Surrogate-model predictions

| Crystal | System | Functional | Remark | Result |
|---|---|---|---|---|
| monoclinic ZrO₂ | diffusion of Zr-site Zn via Zr vacancies, 4- charge state | estimated HSE06 | - | migration barrier 2.49 eV |
| ferroelectric orthorhombic HfO₂ | substitutional Ca on the Hf site paired with substitutional Na on the Hf site | ML-HSE06 | shallow levels aren't counted | charge-state transition level (0/-) referenced to the VBM 0.99 eV |
| Si-I | substitutional Al paired with vanadium at an interstitial site | ML-HSE06 | shallow levels aren't counted | charge-state transition level (2+/+) referenced to the VBM 0.02 eV |
| zinc-blende SiC | substitutional N on the C site paired with Cl at an interstitial site | ML-estimated HSE06 | shallow levels aren't counted | charge-state transition level (2+/0) referenced to the VBM 1.33 eV |